A fitted model's guesses for possibly hypothetical materials.

MgIr3S6 in P-3m1, No. 164; ML-r²SCAN+rVV10; transport spin polarization: -5 %